Machine-learning estimates, not calculations

[ML-predicted DFT-HSE06] alpha-quartz silicon dioxide (#154), pair made of Mg substituting for Si and Cd substituting for Si: pair binding energy for E_F at the CBM (positive if bound) = -2.59 eV
[estimated DFT-HSE06] monoclinic HfO2 (P21/c), Ba on Hf's site next to C on Hf's site: pair binding energy for Ba_Hf^{-2} + C_Hf^{0} → (Ba_Hf–C_Hf)^{-2} (positive if bound) = 1.63 eV
[estimated DFT-HSE06] w-aluminum nitride, pair made of Cr at an interstitial site and Sn substituting for Al: pair binding energy for Sn_Al^{+1} + Cr_i^{0} → (Sn_Al–Cr_i)^{+1} (positive if bound) = 0.49 eV
[surrogate DFT-HSE06] zinc-blende Si0.5Ge0.5, pair made of Sr substituting for Si and Se substituting for Ge, an ordered alloy: pair binding energy for Se_Ge^{+2} + Sr_Si^{-1} → (Se_Ge–Sr_Si)^{+1} (positive if bound) = 1.8 eV
[ML-predicted DFT-HSE06] anatase titania (#141), pair made of Fe at an interstitial site and Sn substituting for Ti: pair binding energy for Sn_Ti^{0} + Fe_i^{+1} → (Sn_Ti–Fe_i)^{+1} (positive if bound) = -0.03 eV
[surrogate DFT-HSE06] monoclinic zirconium oxide (#14), pair made of Co at an interstitial site and Cl substituting for O: pair binding energy for Cl_O^{+3} + Co_i^{+3} → (Cl_O–Co_i)^{+6} (positive if bound) = -1.22 eV
[ML-DFT-HSE06] C (Fd-3m), Be on C's site next to interstitial F: pair binding energy for Be_C^{+1} + F_i^{-1} → (Be_C–F_i)^{0} (positive if bound) = 3.48 eV
[estimated DFT-HSE06] hexagonal boron nitride, pair made of a missing N atom and W substituting for B: pair binding energy for neutral defects (positive if bound) = 4.96 eV
[ML-predicted DFT-HSE06] cubic indium(III) phosphide (#216), pair made of a missing In atom and F substituting for P: pair binding energy for E_F at midgap (positive if bound) = 2.6 eV
[surrogate DFT-HSE06] 2H-WSe2 (P63/mmc), Nb on W's site next to interstitial K: pair binding energy for Nb_W^{-1} + K_i^{+1} → (Nb_W–K_i)^{0} (positive if bound) = 0.39 eV
[ML-DFT-HSE06] cubic Sc2O3 (Ia-3), Ga on Sc's site next to N on O's site: pair binding energy for neutral defects (positive if bound) = 0.42 eV
[ML-estimated DFT-HSE06] 4H-silicon carbide, pair made of O at an interstitial site and Sc substituting for Si: pair binding energy for Sc_Si^{-1} + O_i^{-2} → (Sc_Si–O_i)^{-3} (positive if bound) = -0.15 eV
[ML-predicted DFT-HSE06] alpha-aluminium oxide (#167), pair made of Ti substituting for Al and P substituting for O: pair binding energy for P_O^{+3} + Ti_Al^{+1} → (P_O–Ti_Al)^{+4} (positive if bound) = -0.61 eV
[estimated DFT-HSE06] β-silicon nitride, pair made of S substituting for N and C substituting for Si: pair binding energy for neutral defects (positive if bound) = 3.33 eV
[ML-estimated DFT-HSE06] zinc-blende ZnSe (#216), pair made of F at an interstitial site and Al substituting for Zn: pair binding energy for E_F at the CBM (positive if bound) = 0.68 eV
[ML-estimated DFT-HSE06] bixbyite In2O3 (Ia-3), Al on In's site next to S on O's site: pair binding energy for Al_In^{0} + S_O^{+6} → (Al_In–S_O)^{+6} (positive if bound) = 1.15 eV
[surrogate DFT-HSE06] hexagonal lanthanum(III) oxide, pair made of a missing La atom and As substituting for O: pair binding energy for As_O^{0} + v_La^{-3} → (As_O–v_La)^{-3} (positive if bound) = 1.12 eV
[ML-predicted DFT-HSE06] HfZrO4 (Pc), Ag on Hf's site next to Sb on Zr's site, an ordered alloy: pair binding energy for neutral defects (positive if bound) = 3.86 eV
[surrogate DFT-HSE06] wurtzite GaN (P63mc), Br on N's site next to Mg on Ga's site: pair binding energy for Br_N^{+2} + Mg_Ga^{-1} → (Br_N–Mg_Ga)^{+1} (positive if bound) = 1.34 eV
[estimated DFT-HSE06] CuAu-type In0.5Ga0.5As, pair made of a missing As atom and Sc substituting for In, an ordered alloy: pair binding energy for Sc_In^{0} + v_As^{+1} → (Sc_In–v_As)^{+1} (positive if bound) = 0.08 eV
[ML-estimated DFT-HSE06] molybdenite (molybdenum(IV) sulfide) (#194), pair made of H at an interstitial site and Mg substituting for Mo: pair binding energy for neutral defects (positive if bound) = 1.78 eV
[ML-estimated DFT-HSE06] diamond cubic silicon (#227), pair made of P at a substitutional site and C at a substitutional site: pair binding energy for C_Si^{0} + P_Si^{+1} + e⁻ → (C_Si–P_Si)^{0} (positive if bound) = -0.09 eV
[ML-predicted DFT-HSE06] wurtzite beryllia (#186), pair made of a missing Be atom and La substituting for Be: pair binding energy for La_Be^{-1} + v_Be^{-2} → (La_Be–v_Be)^{-3} (positive if bound) = 0.27 eV
[surrogate DFT-HSE06] beta-gallia, pair made of Zr substituting for Ga and B substituting for Ga: pair binding energy for B_Ga^{+1} + Zr_Ga^{+1} → (B_Ga–Zr_Ga)^{+2} (positive if bound) = -0.1 eV
[surrogate DFT-HSE06] diamond-cubic Ge (Fd-3m), Ga on Ge's site next to interstitial Cu: pair binding energy for neutral defects (positive if bound) = 1.16 eV
[estimated DFT-HSE06] InGaZnO4 (IGZO) (#10), pair made of Be at an interstitial site and Hf substituting for In, an ordered alloy: pair binding energy for E_F at the VBM (positive if bound) = -0.54 eV
[ML-estimated DFT-HSE06] sphalerite zinc telluride, pair made of Mn substituting for Zn and Ca substituting for Zn: pair binding energy for neutral defects (positive if bound) = 0.12 eV
[ML-estimated DFT-HSE06] rutile stannic oxide, pair made of Mg substituting for Sn and Li substituting for Sn: pair binding energy for Li_Sn^{-2} + Mg_Sn^{-2} → (Li_Sn–Mg_Sn)^{-4} (positive if bound) = -0.85 eV